Machine-learning estimates, not calculations

## F-43m LiZnN(110) on Pbca HfO2(001)
ML-estimated r²SCAN+rVV10 results
work of separation (WoS): 1.7 J/m²

## NbIr3 (110) (Pm-3m) grown on Co2MnSn (100) (Fm-3m)
ML-estimated r²SCAN+rVV10 results
work of separation (WoS): 5.16 J/m²

## Ho (10-11) (P63/mmc) grown on Nb (100) (Im-3m)
ML-estimated r²SCAN+rVV10 results
work of separation (WoS): 3.19 J/m²

## LaZn5 (10-10) (P6/mmm) grown on LaNbO4 (110) (C2/c)
ML-estimated r²SCAN+rVV10 results
remark: this method failed a lab check: work of separation
work of separation (WoS): 1.02 J/m²

## ScPdSb (100) (F-43m) grown on NbRuSb (110) (F-43m)
ML-estimated r²SCAN+rVV10 results
work of separation (WoS): 2.14 J/m²

## Ag (100) (Fm-3m) grown on BAs (110) (F-43m)
ML-estimated r²SCAN+rVV10 results
remark: this method failed a lab check: work of separation
work of separation (WoS): 1.38 J/m²

## NiSb (0001) (P63/mmc) grown on IrGe (001) (Pnma)
ML-estimated r²SCAN+rVV10 results
work of separation (WoS): 2.95 J/m²

## Mo5Si3 (101) (I4/mcm) grown on HfIr3 (111) (Pm-3m)
ML-estimated r²SCAN+rVV10 results
work of separation (WoS): 5.17 J/m²

## R-3m SmSI(0001) on Fm-3m NaCl(110)
ML-estimated r²SCAN+rVV10 results
work of separation (WoS): 0.19 J/m²

## MoS2 (0001) (P63/mmc) grown on MgTiO3 (0001) (R-3)
ML-estimated r²SCAN+rVV10 results
work of separation (WoS): 0.43 J/m²

## CoAl (100) (Pm-3m) grown on InSb (100) (F-43m)
ML-estimated r²SCAN+rVV10 results
remark: this method failed a lab check: work of separation
work of separation (WoS): 3.6 J/m²

## Ti3Al (0001) (P63/mmc) grown on SrHCl (001) (P4/nmm)
ML-estimated r²SCAN+rVV10 results
remark: this method failed a lab check: work of separation
work of separation (WoS): 0.69 J/m²

## AlB2 (0001) (P6/mmm) grown on RbNdSe2 (0001) (R-3m)
ML-estimated r²SCAN+rVV10 results
remark: this method failed a lab check: work of separation
work of separation (WoS): 0.38 J/m²

## Mo (110) (Im-3m) grown on MgB2 (10-10) (P6/mmm)
ML-estimated r²SCAN+rVV10 results
work of separation (WoS): 5.23 J/m²

## PdHg (110) (P4/mmm) grown on NbAs (103) (I41md)
ML-estimated r²SCAN+rVV10 results
work of separation (WoS): 1.72 J/m²

## Pt2B (10-10) (P63/mmc) grown on NaCl (100) (Fm-3m)
ML-estimated r²SCAN+rVV10 results
remark: this method failed a lab check: work of separation
work of separation (WoS): 0.42 J/m²

## Mo2C (111) (Pbcn) grown on VNi3 (001) (I4/mmm)
ML-estimated r²SCAN+rVV10 results
work of separation (WoS): 4.85 J/m²

## NbGe2 (10-10) (P6222) grown on ZnSnAs2 (110) (I-42d)
ML-estimated r²SCAN+rVV10 results
remark: this method failed a lab check: work of separation
work of separation (WoS): 1.61 J/m²

## Ga2O3 (0001) (R-3c) grown on AlSb (111)A (F-43m)
ML-estimated r²SCAN+rVV10 results
work of separation (WoS): 1.83 J/m²

## Ni3Si (110) (Pm-3m) grown on W (110) (Im-3m)
ML-estimated r²SCAN+rVV10 results
work of separation (WoS): 5.2 J/m²

## PbCl2 (001) (Pnma) grown on Mg3Sb2 (0001) (P-3m1)
ML-estimated r²SCAN+rVV10 results
work of separation (WoS): 0.81 J/m²

## Pd4S (100) (P-421c) grown on Ti2O3 (01-12) (R-3c)
ML-estimated r²SCAN+rVV10 results
work of separation (WoS): 2.52 J/m²

## PbClF (001) (P4/nmm) grown on BaZrO3 (100) (Pm-3m)
ML-estimated r²SCAN+rVV10 results
work of separation (WoS): 0.79 J/m²

## Na (111) (Im-3m) grown on ScAl3 (110) (Pm-3m)
ML-estimated r²SCAN+rVV10 results
work of separation (WoS): 0.92 J/m²